About these data: all values are estimated by a machine-learned model of the named method and are neither calculated nor measured. Some random noise has been added.

Modelling Cu at a site normally held by Mo and a single S vacancy on neighbouring sites in single-layer MoS$_2$ with estimated DFT-HSE06, one finds that the neutral-pair binding energy (positive when the pair is more stable than its separate neutral parts) is 2.13 eV.
Estimated DFT-r2SCAN predicts the dopant segregation energy (positive if the dopant prefers the semiconductor interior to every interface site) for the NiGa/Si(111) interface with the Fe interstitial (remark: an idealized interface) to be -2.1 eV.
According to estimated DFT-HSE06, the total complex binding energy (summed formation energies of the neutral constituents minus that of the neutral cluster) for a cluster of two C and one Al substituted next to a vacancy in diamond cubic silicon (Fd-3m) equals 2.1 eV.
Estimated DFT-HSE06 binding energy of the complex for neutral defects (isolated defects minus complex) for F on O's site next to P on O's site in cubic Sc2O3 (Ia-3): about 3.03 eV.
The entry for the Cr_{Si}-Co_{i} complex in elemental silicon records the estimated DFT-HSE06 complex binding energy (neutral pair from neutral constituents, energy released on pairing) as 2.0 eV.
Going by estimated DFT-HSE06, the E$_{bind}$ for neutral defects (positive means attraction) for interstitial Cr adjacent to In-site Cr ($\mathrm{Cr_{i}}$–$\mathrm{Cr_{In}}$) in CuAu-I ordered In$_{0.5}$Ga$_{0.5}$As (ordered alloy) should be 1.5 eV.
When the vacancy-dopant cluster SV in diamond-cubic germanium (Fd-3m) after capturing a single Ag interstitial is treated with estimated DFT-HSE06, the interstitial detachment energy (cost of moving the added interstitial far from the cluster, all species neutral) is 3.54 eV.
The entry for interstitial Hf next to interstitial Na in zinc-blende SiGe (F-43m, an ordered alloy) records the estimated DFT-HSE06 binding energy E_b (neutral pair from neutral constituents, energy released on pairing) as 0.95 eV.
With the estimated DFT-r2SCAN functional, the interface segregation energy (referenced to the dopant inside the semiconductor, negative if the best interface site attracts it) for the In-on-Ge substitution where TiN (rock salt) meets Ge(110) (remark: an idealized interface) works out to -0.93 eV.
For a substitutional Al dopant paired with the Pd interstitial in silicon, the binding energy (neutral defects, > 0 is attractive) expected from estimated DFT-HSE06 is 1.7 eV.
If you need the interfacial work of separation (both surfaces relaxed, impurity retained by the one that binds it more strongly) for an overlayer of Cd(0001) on Mo-terminated cubic perovskite-type SrMoO$_3$(001) with 12.7 atoms of P per square nanometre at the buried interface (remark: this method has passed no lab check, and failed one on pairs that react), estimated r²SCAN+rVV10 gives 1.1 J/m2.
The entry for Na on Ge's site next to interstitial Fe in zinc-blende SiGe (F-43m, an ordered alloy) records the estimated DFT-HSE06 binding energy (positive if they attract) (between neutral defects) as about 2.3 eV.
Applied to a complex of a sulfur interstitial defect and lithium replacing aluminum in corundum (Al2O3), estimated DFT-HSE06 gives the Eb (neutral defects, positive means attraction) as 3.44 eV.
Based on estimated r²SCAN+rVV10, the relaxed separation energy per unit area for Cd(0001)/B-terminated CuAl2-type Ta$_2$B(001) with Cl at 0.85 monolayer coverage between film and substrate (remark: this method has passed no lab check, and failed one on pairs that react) is estimated at 0.6 J/m2.
In this work, the relaxed separation energy per unit area for the Pd(001)/rhombohedral oxyfluoride-type YOF(0001) boundary decorated with an amount of Cl equivalent to 0.87 ML (remark: not checked against measurements) at the estimated DFT-r2SCAN level is about 0.1 J/m2.
Note on a Bi–Cl defect pair (Bi_O–Cl_i) in anatase TiO2: binding energy (positive = bound) for neutral pair from neutral constituents with estimated DFT-HSE06 is 3.64 eV.
The short answer is that the estimated DFT-HSE06 pair binding energy for neutral defects (positive means attraction) for the F(O)-Ru(i) complex in hexagonal La2O3 (No. 164) is 0.3 eV.
